Predictions of a model fitted to DFT for real and hypothetical materials (not simulated directly):

ML-r2SCAN+rVV10 with HSE06 band edges predicts that a F(S) center in orthorhombic GeS₂ in No. 43 (remark: further charges may be stable) has a (0/-1) CTL above the VBM of 2.12 eV.

ML-r2SCAN with HSE06 band edges predicts that Ta on I's site in TaOI2Br in Cm (in the growth that favours it most) (remark: further charges may be stable) has a formation energy ΔE_f with the Fermi level at the center of the bandgap of 3.12 eV.

ML-r2SCAN+rVV10 with HSE06 band edges gives lead selenide (110)/lithium fluoride (100) a valence band step from LiF to PbSe of 5.02 eV.

ML-r2SCAN gives cubic PdGe₂ in No. 225 a ρ(300 K) of 22.2 μΩ cm.

ML-r2SCAN+rVV10 predicts that Pbcn MgTe2O5(110) on Fm-3m Mg2Si(111) (remark: this method failed a lab check) has an ideal work of separation (W_sep) of 1.18 J/m2.

ML-HSE06 with spin–orbit coupling gives the In₀.₃₇₅Ga₀.₆₂₅As₀.₃₁₂₅Sb₀.₆₈₇₅/AlₓGa₁₋ₓSb (x = 0.5) heterojunction grown on AlSb(001) (remark: this method failed a lab check) a valence band step from Al₀.₅Ga₀.₅Sb to In₀.₃₇₅Ga₀.₆₂₅As₀.₃₁₂₅Sb₀.₆₈₇₅ of 0.13 eV.

ML-r2SCAN gives tetragonal Cr₆In₄Ga₂SnAu₅ in No. 123 a plasma energy ħω_p of 3.96 eV.

ML-r2SCAN with HSE06's shift gives amorphous Sn53Zn25Al16Ga6 oxide (remark: a learned potential made the glass; this method failed a lab check) a predicted optical band gap E_g from the Tauc plot of 2.52 eV.

ML-r2SCAN+rVV10 with HSE06 band edges gives Co₂FeAl(100) on PbTi₃O₇(001), fit 2 (remark: this method failed a lab check) an n-type Schottky barrier of 0.85 eV.

ML-HSE06 with spin–orbit coupling predicts that CdSe0.875Te0.125/Al0.375Ga0.625Sb on In0.625Al0.375Sb(001) (remark: this method failed a lab check) has a valence band step from Al₀.₃₇₅Ga₀.₆₂₅Sb to CdSe₀.₈₇₅Te₀.₁₂₅ of -1.05 eV.

ML-HSE06 with spin–orbit coupling gives the AlP₁₋ₓSbₓ (x = 0.5625)/InAs₁₋ₓPₓ (x = 0.6875) heterojunction grown on InP(001) (remark: this method failed a lab check) a conduction band step from AlP₀.₄₃₇₅Sb₀.₅₆₂₅ to InAs₀.₃₁₂₅P₀.₆₈₇₅ of -0.56 eV.

ML-r2SCAN predicts that orthorhombic LaCo₂AlSi₂ in No. 38 has a bulk modulus B_0 of 120 GPa.

ML-r2SCAN+rVV10 predicts that amorphous 32.6Nb₂O₅–55.1ZrO₂–12.3Bi₂O₃ (mol%) (remark: a learned potential made the glass) has a Young's modulus (Y) of 89 GPa.

ML-r2SCAN+rVV10 gives a (100)-oriented monoclinic C₂H₆O₆V₂Pu surface in No. 14 (from the bulk band edges) an E_vac − E_VBM of 4.45 eV.

ML-r2SCAN gives NbZn6Cu6Au5 in P-3m1 a predicted energy gap of 0.00 eV.

ML-r2SCAN+rVV10 gives amorphous Ga61Ti22Y17 oxide (remark: a learned potential made the glass) a formation energy of -2.66 eV per atom.

ML-r2SCAN predicts that NbPt on amorphous SiO2 (remark: a learned potential made the glass; this method failed a lab check) has an effective work function (EWF) of 4.32 eV.

ML-r2SCAN gives orthorhombic YIn₄Ag₃S₉ in No. 68 an α_V/3 at 300 K of 12.7 ×10⁻⁶ K⁻¹.

ML-r2SCAN predicts that paired Si-on-Zn and Zn-on-Si antisites in tetragonal Zn₂SiO₄ in No. 95 (charge: 0) has a total energy change on exchanging the positions of two nearby atoms of 2.18 eV.

ML-r2SCAN+rVV10 predicts that tetragonal CaTl₂Bi in No. 123 has a formation enthalpy of -0.42 eV per atom.

ML-r2SCAN+rVV10 with HSE06 band edges gives niobium(110) on BaAgP(0001), fit 2 (remark: this method failed a lab check) an n-type Schottky barrier of 0.94 eV.

ML-HSE06 gives the (1-10) surface of Ba7ScW8O32 in P1 (from the bulk band edges) an E_vac − E_VBM of 4.31 eV.

ML-r2SCAN with HSE06's shift gives amorphous 70SiO₂–30HfO₂ (mol%) (remark: a learned potential made the glass; this method failed a lab check) a predicted optical band gap E_g from the Tauc plot of 6.27 eV.

ML-DD-RSH-CAM gives a v(Se) center in cubic ordered Zn₀.₇₅Cd₀.₀₆₂₅Hg₀.₁₈₇₅Se in No. 215 (remark: further charges may be stable) a (0/-1) CTL above the VBM of 2.22 eV.